Estimated by a model fitted to DFT

## α-Al2O3 [R-3c], Nb on Al's site next to Ti on Al's site
ML-predicted DFT-HSE06 results
binding energy (positive if they attract) (Nb_Al(+1) + Ti_Al(+1) → Nb_Al–Ti_Al(+2)): -0.14 eV

## zinc-blende Si0.5Ge0.5 [F-43m], boron–fluorine complex (B_Ge–F_Si), an ordered alloy
ML-estimated DFT-HSE06 results
remark: shallow levels aren't counted
transition level above valence band (+1/0): 0.52 eV

## Si-I, interstitial oxygen complexed with interstitial vanadium
surrogate DFT-HSE06 results
binding energy (positive if they attract) (O_i(0) + vanadium_i(+2) → O_i–vanadium_i(+2)): 0.58 eV

## zinc-blende GaSb, diffusion of the Y_Ga-V_Ga complex, q = +3
ML-DFT-r2SCAN results
migration barrier: 1.91 eV

## m-HfO2, tantalum–copper complex (Ta_Hf–Cu_i)
estimated DFT-HSE06 results
binding energy (positive if they attract) (Ta_Hf(-1) + Cu_i(-1) → Ta_Hf–Cu_i(-2)): 0.28 eV

## bixbyite In2O3, silver–vacancy complex (Ag_In–V_O)
ML-DFT-HSE06 results
binding energy (positive if they attract) (between neutral defects): 4.78 eV

## wurtzite GaN, Ta_i migration, q = +5
ML-estimated DFT-r2SCAN results
migration barrier: 1.88 eV

## wurtzite BeO, diffusion of the C_Be-V_Be complex, q = 0
surrogate DFT-r2SCAN results
migration barrier: 2.41 eV

## beta-Ga2O3, copper atom occupying a gallium lattice site complexed with interstitial vanadium
surrogate DFT-HSE06 results
remark: shallow levels aren't counted
transition level above valence band (0/-1): 3.98 eV

## MgO [Fm-3m], yttrium–hydrogen complex (Y_Mg–H_i)
ML-predicted DFT-HSE06 results
binding energy (positive if they attract) (Fermi level at the valence band's top): -0.42 eV

## zinc-blende ZnSe, diffusion of the Hf_Zn-V_Zn complex, q = 0
ML-DFT-HSE06 results
migration barrier: 1.64 eV

## tetragonal SrTiO3, Ni_i migration, q = 0
surrogate DFT-HSE06 results
migration barrier: 1.33 eV